Machine-learning estimates, not calculations

## Y3Al5O12 [Ia-3d], +4 state of the interstitial Sn atom, garnet
ML-predicted HSE06 results
migration barrier: 1.62 eV

## α-Al2O3, complex of Cd on the Al site and La replacing an Al atom
surrogate HSE06 results
remark: shallow levels aren't counted
thermodynamic charge transition level (+1/0) from the valence band: 0.75 eV

## silicon, copper interstitial next to interstitial fluorine
ML-estimated HSE06 results
energy gain upon Cu_i(+1) + F_i(+1) → Cu_i–F_i(+2): -0.2 eV

## monoclinic HfO2, La on the Hf site paired with a K atom at an interstitial site
ML-HSE06 results
remark: shallow levels aren't counted
E(+2/+1) − E_VBM: 0.22 eV

## wurtzite GaN, nearest-neighbour pair of the V_Ga defect and substitutional P on the Ga site
ML-HSE06 results
binding energy (positive if they attract) (P_Ga(+2) + v_Ga(-1) → P_Ga–v_Ga(+1)): 1.82 eV

## wurtzite AlN, P on Al's site next to interstitial H
estimated HSE06 results
binding energy (positive if they attract) (P_Al(0) + H_i(-1) → P_Al–H_i(-1)): 0.98 eV

## ZrO2 [P42/nmc], N interstitial in charge state -1, tetragonal
ML-predicted r2SCAN results
migration barrier: 1.24 eV

## 4H-SiC, Si-site Cd with an adjacent Si vacancy, q = +2
estimated HSE06 results
migration barrier: 4.69 eV

## α-quartz SiO2, Be_Si substitutional defect and a vacancy on the Si sublattice on neighbouring sites
ML-estimated HSE06 results
binding energy (Fermi level at the conduction band's bottom): -3.25 eV